Properties predicted by machine learning for real and hypothetical materials:

According to ML-r2SCAN meta-GGA, a dilute Ga solute in Ag [Fm-3m] has a solution enthalpy referenced to the pure solute element of -0.03 eV.
According to an ML model of the study of a defect (r2SCAN+rVV10, against HSE06's band edges), antisite Ag on the Al sublattice in AgHg₂AlSe₄ [Cm, #8] (remark: further charges may be stable) has a formation energy of the defect with the Fermi level at mid-gap, under growth conditions that favour it of 0.70 eV.
According to ML-r2SCAN+D4, the (11-1) face of In₂Ge₂Te₅ [C2, #5] has a surface energy of 0.30 J/m².
At the ML-HSE06+SOC level, In0.875Ga0.125As/In0.5Al0.375Ga0.125As on GaP(001) (remark: this method failed a lab check) shows a valence band discontinuity ΔE_v (positive if higher in In₀.₈₇₅Ga₀.₁₂₅As) of 0.34 eV.
According to ML-r2SCAN+rVV10, K6LiMg4Al4As25P2 [P-1] has an estimated VBM–CBM gap of 1.25 eV.
At the ML-r2SCAN meta-GGA level, CrFePt4W [P-4m2] shows an ω_p of 3.83 eV.
At the ML-r2SCAN+rVV10 level, monolayer SnS on Bi(01-12) shows an unrelaxed W_sep of 0.43 J/m².
At the ML-r2SCAN+rVV10 level, Fd-3m Si(111) on Fm-3m Li2O(111) (remark: this method failed a lab check) shows a work of separation per unit area of 0.85 J/m².
At the ML-r2SCAN meta-GGA level, BaMg₂Cu₂ [I4/mmm, #139] shows a bulk modulus K of 39.1 GPa.
At the ML-r2SCAN+rVV10 level, the (30-4) surface of MgIn3PN5 [P21] shows a surface energy of 1.36 J/m².
At the ML-r2SCAN with HSE06 band edges level, Te on As's site in Al5As3S3 [Pmm2] (in the growth that favours it most) (remark: further charges may be stable) shows a ΔH_f (E_F = E_VBM + E_g/2) of 0.39 eV.
At the ML-r2SCAN meta-GGA level, RbLi2AsO4 [P1] shows a κ_L (avg., isotopically pure, 300 K, r2SCAN-BTE) of 1.66 W/(m·K).
At the ML-r2SCAN meta-GGA level, ordered Ti₃In₀.₅Ga₀.₅ [Pm-3, #200] shows an estimated VBM–CBM gap of 0.00 eV.
At the ML-r2SCAN meta-GGA level, Pd7InSn2 [I4/mmm] shows an estimated VBM–CBM gap of 0.00 eV.
According to ML-r2SCAN meta-GGA, La2MnCo3 [P63/mmc] has an enthalpy of formation of 0.08 eV/atom.
According to ML-r2SCAN meta-GGA, ErCoAl [Pnma, #62] has an electron-phonon resistivity at 300 K of 62 μΩ·cm.
According to ML-HSE06+SOC, the In₀.₃₇₅Al₀.₆₂₅As₀.₃₇₅P₀.₆₂₅–In₀.₈₁₂₅Ga₀.₁₈₇₅As₀.₆₈₇₅P₀.₃₁₂₅ heterointerface, coherently strained to (001)-oriented In₀.₃₁₂₅Ga₀.₆₈₇₅P (remark: this method failed a lab check) has a conduction band discontinuity ΔE_c (positive if higher in In₀.₈₁₂₅Ga₀.₁₈₇₅As₀.₆₈₇₅P₀.₃₁₂₅) of -0.44 eV.
According to ML-r2SCAN+rVV10, cubic NiAl(111) on top of trigonal MgCl₂(0001) (remark: this method failed a lab check) has a work of separation per unit area of 0.30 J/m².
According to ML-r2SCAN meta-GGA, (La,Sr)O_x-inserted amorphous SiO₂/HfO₂ (inserted cations: 50% La, 50% Sr) (remark: a learned potential made the glass; this method failed a lab check; the HfO2 is largely crystalline) has a ΔV_T of -0.957 V.
According to ML-r2SCAN meta-GGA, the (10-10) face of HfNbInTe [P6₃mc, #186] has a work function of 4.04 eV.
At the ML-r2SCAN meta-GGA level, Sc₄Ni₅Al [P4/mmm, #123] shows an estimated VBM–CBM gap of 0.00 eV.
At the ML-r2SCAN+rVV10 level, amorphous Al42Sn31W27 oxide (remark: a learned potential made the glass) shows a mass density (ρ) of 5.43 g/cm³.
According to ML-r2SCAN+rVV10, the (01-12) face of Ag₃SbTeSe₃ [R3m, #160] has a surface energy of 0.33 J/m².
At the ML-r2SCAN+rVV10 with HSE06 band edges level, the tetragonal K₂PtCl₄(100)/cubic BP(111)A interface, fit 2 shows a valence band discontinuity ΔE_v (positive if higher in K₂PtCl₄) of -0.03 eV.